Estimates, from a fitted model

For each compound: ML-estimated band gap [eV]; ML-estimated heat conductivity [W/m·K]; ML-estimated formation enthalpy [eV/atom]; ML-estimated atomic volume Ω [Å³]; ML-estimated Young's modulus E [GPa]
H1.94F0.06, 13.23, 3.3, -0.02, 12.08, 3.23
Pb0.95Sr0.05Se, 0.30, 1.4, -0.56, 28.9, 67
K2BaSiSe4, 3.29, 0.9, -1.5, 30.6, 29.8
Ca3Nd2Si8Mn3O25, 4.98, 2.2, -3.2, 12.43, 131
Na6TlSbAs4S14, 2.15, 0.72, -0.64, 24.7, 24.7
Li2Te0.5W1.5O7, 3.74, 2.1, -2.1, 11.13, 130
Bi3GaO6, 2.88, 1.4, -1.4, 15.08, 94
Cu1.8Tl0.2ZnGeS2Se2, 1.75, 1.6, -0.50, 20.7, 74